# Output of a DFT surrogate for real and hypothetical materials (not calculations)

cubic CdZn3Te4 [P-43m, No. 215] | ML-HSE06 hybrid DFT | estimated band gap Eg 2.03 eV
orthorhombic ZrMnNbSe6 [Pmm2, No. 25] | ML-r2SCAN meta-GGA | rigidity modulus 14.8 GPa